Formula & Symmetry & Theory & Electron-phonon resistivity at 300 K [μΩ-cm] \\
\hline
KV5 & P6/mmm & ML-r²SCAN & 89 \\
Li2Nd2Mo3As4P4 & R3 & ML-r²SCAN & 97 \\
Ni8Sn3Ge3 & Pnma & ML-r²SCAN & 24 \\
V3PC & P2_1/c & ML-PBEsol & 72 \\
ScP & Fm-3m & ML-PBEsol + spin-orbit coupling & 16 \\
LaSc9Co3Sn5B & P6_3/mmc & ML-PBEsol + spin-orbit coupling & 110 \\
YIr2GeZn & I4mm & ML-r²SCAN & 18 \\
MgNiPt6 & P4/mmm & ML-PBEsol + spin-orbit coupling & 22 \\